Estimates, from a fitted model

# ML-estimated heat of formation [eV/atom]; ML-estimated Young's modulus E [GPa]; ML-estimated thermal conductivity [W/(m K)]; ML-estimated volume per atom [Å³]; ML-estimated Debye temperature [K]
Li17Ga3H2N8, -0.62 117 3.68 9.79 630
TbAs5O14, -1.80 89 3.09 13.46 380
Ni2Si2Hg, -0.28 137 39.3 14.29 310
La5Sn3, -0.79 70 1.25 33.4 200
HfHgF6, -3.05 37.2 1.33 14.54 180
Sm2Hf2O7, -3.84 235 1.96 13.51 460
Mg(ClO3)2, -0.68 35.8 2.50 14.12 310
Sb8Se9, -0.23 47.1 0.97 27.4 190
NaIn3O5, -1.90 146 5.3 12.48 410
Zr3Nb2P5, -1.31 237 17.8 17.15 490
Yb0.03Gd0.97CoO2.968, -2.60 237 4.94 10.54 470
H4MoO6S, -1.27 30.5 1.59 11.00 300
In6O7, -1.71 112 5.9 14.68 340
W(BrO)2, -1.44 42.0 1.93 22.6 190
potassium hexabromotitanate (K2TiBr6), -1.70 18.9 0.61 31.2 150
Rb2Eu2SiO2F8, -3.60 66 1.81 15.48 280
PtH4Pt3, 0.09 138 45.2 8.83 260
ditantalum silicide (Ta2Si), -0.54 322 24.1 16.02 390
As11Os4, -0.33 237 11.8 17.90 370
LaGe2, -0.71 70 13.7 23.4 240
cubic Mo3Pd0.71Ru0.29 (Pm-3n), 0.01 265 14.7 15.26 370
BaCS3, -1.13 29.0 1.08 24.3 210
rhombohedral KAg9Te5 (R-3c), -0.23 31.9 0.220 24.9 140
La12Er, -0.05 38.5 9.1 36.8 150